amorphous TiO2-ZnO-GeO2 (35 mol% ZnO and 25 mol% GeO2, balance TiO2) by ML-r2SCAN+rVV10 (remark: a learned potential made the glass) => formation energy -2.39 eV/atom
amorphous Sb13Ag27Ge11Te49 by ML-r2SCAN+rVV10 (remark: a learned potential made the glass) => formation energy 0.01 eV/atom
amorphous Nb55Te25Ta20 oxide by ML-r2SCAN+rVV10 (remark: a learned potential made the glass) => formation energy -2.49 eV/atom
amorphous Nb2O5-SiO2-TiO2 (42 mol% SiO2 and 13 mol% TiO2, balance Nb2O5) by ML-r2SCAN+rVV10 (remark: a learned potential made the glass) => formation energy -2.91 eV/atom
amorphous Zn51Sn19Hf15In15 oxide by ML-r2SCAN+rVV10 (remark: a learned potential made the glass) => formation energy -2.04 eV/atom
amorphous Si92Ni5La3 oxide by ML-r2SCAN+rVV10 (remark: a learned potential made the glass) => formation energy -2.98 eV/atom
amorphous B2O3-ZnO-GeO2 (35.2 mol% ZnO and 23.9 mol% GeO2, balance B2O3) by ML-r2SCAN+rVV10 (remark: a learned potential made the glass) => formation energy -2.16 eV/atom
amorphous Si0.37C0.23N0.35H0.05 (density 2.764 g/cm³) by ML-r2SCAN+rVV10 (remark: a learned potential made the glass) => formation energy -0.48 eV/atom
amorphous La2O3/MgO-doped SiO2 (9.9 mol% La2O3 and 7.7 mol% MgO) by ML-r2SCAN+rVV10 (remark: a learned potential made the glass) => formation energy -3.13 eV/atom
amorphous Mg0.57B0.34Zr0.09O0.64N0.41 by ML-r2SCAN+rVV10 (remark: a learned potential made the glass) => formation energy -2.16 eV/atom
amorphous ZnO-GeO2-WO3 (25 mol% GeO2 and 22 mol% WO3, balance ZnO) by ML-r2SCAN+rVV10 (remark: a learned potential made the glass) => formation energy -1.85 eV/atom
amorphous Ge82Ag18 by ML-r2SCAN+rVV10 (remark: a learned potential made the glass) => formation energy 0.26 eV/atom
amorphous B43Al29Si28 oxide by ML-r2SCAN+rVV10 (remark: a learned potential made the glass) => formation energy -2.82 eV/atom
amorphous Al55Ge26In19 oxide by ML-r2SCAN+rVV10 (remark: a learned potential made the glass) => formation energy -2.51 eV/atom
amorphous Si62B28P10 oxide by ML-r2SCAN+rVV10 (remark: a learned potential made the glass) => formation energy -2.78 eV/atom
amorphous La54Si46 oxide by ML-r2SCAN+rVV10 (remark: a learned potential made the glass) => formation energy -3.47 eV/atom